Machine-learning estimates, not calculations

According to estimated r2SCAN+rVV10, P63/mmc Os(0001) on P63/mcm Sc5Ge3(0001) has a work of separation of 3.34 J/m^2.

At the estimated r2SCAN+rVV10 level, cubic Ir₃Ge₇(110) covered by hexagonal Sr(0001) shows a work of separation of 2.22 J/m^2.

According to estimated r2SCAN+rVV10, Im-3m Nb(111) on Pnma ZrPtGe(001) has a work of separation of 4.49 J/m^2.

At the estimated r2SCAN+rVV10 level, orthorhombic NbB(010) covered by cubic Co₂MnSn(100) shows a work of separation of 5.2 J/m^2.